Machine-learning estimates, not calculations

surrogate r²SCAN+rVV10 gives an orthorhombic Ir$_{2}$Si (001)/orthorhombic AlInN$_{2}$ (100) [wurtzite (11-20)] junction (remark: this method failed a lab check: work of separation) a work of separation of 2.43 J/m². surrogate r²SCAN+rVV10 predicts that the HfO$_{2}$ (001) (tetragonal zirconia structure)/CuZn (110) interface (remark: this method failed a lab check: a work of adhesion's change between two substrates) has a work of separation of 0.88 J/m². surrogate r²SCAN+rVV10 predicts that a trigonal Mg$_{3}$Nb$_{6}$O$_{11}$ (10$\bar{1}$0)/δ-ZnCl$_{2}$ (100) junction has a work of separation of 1.44 J/m². surrogate r²SCAN+rVV10 gives a cubic ScPd$_{3}$ (111)/hexagonal WS$_{2}$ (0001) junction (remark: this method failed a lab check: work of separation) a work of separation of 1.16 J/m². surrogate r²SCAN+rVV10 predicts that a CsCl-type YbPd (111)/tetragonal HfSiS (001) junction has a work of separation of 1.55 J/m². surrogate r²SCAN+rVV10 predicts that a hexagonal Hf$_{5}$Ge$_{3}$ (10$\bar{1}$1)/tetragonal BaTe$_{3}$ (101) junction (remark: this method failed a lab check: work of separation) has a work of separation of 2.36 J/m². surrogate r²SCAN+rVV10 predicts that a cubic NiAl (111)/cubic SrF$_{2}$ (111) junction (remark: this method failed a lab check: work of separation) has a work of separation of 1.28 J/m². surrogate r²SCAN+rVV10 predicts that a rhombohedral Ca$_{2}$PI (0001)/rhombohedral CaPtF$_{6}$ (11$\bar{2}$0) junction has a work of separation of 1.21 J/m². surrogate r²SCAN+rVV10 gives an orthorhombic W$_{2}$C (101)/orthorhombic LaRh (010) junction a work of separation of 2.95 J/m². surrogate r²SCAN+rVV10 predicts that Fm-3m CoSi2(110) on P63/mcm Hf5Si3(10-10) has a work of separation of 4.02 J/m². surrogate r²SCAN+rVV10 gives a rhombohedral KNdTe$_{2}$ (10$\bar{1}$4)/tetragonal SrHBr (001) junction a work of separation of 0.28 J/m². surrogate r²SCAN+rVV10 predicts that Pm-3m HfRu(110) on P-3m1 TiTe2(0001) has a work of separation of 1.94 J/m². surrogate r²SCAN+rVV10 gives a tetragonal Nb$_{5}$Te$_{4}$ (110)/cubic ScS (100) junction a work of separation of 0.67 J/m². surrogate r²SCAN+rVV10 predicts that a cubic YB$_{12}$ (111)/cubic HfB$_{12}$ (111) junction has a work of separation of 6.63 J/m². surrogate r²SCAN+rVV10 gives the TaN-terminated TaN (0001) (ε-TaN structure)/Ni (001) interface (remark: this method has passed no lab check, and failed one on pairs that react) a work of separation of 3.06 J/m². surrogate r²SCAN+rVV10 gives a hexagonal WS$_{2}$ (0001)/orthorhombic AlO$_{2}$H (100) junction a work of separation of 0.24 J/m².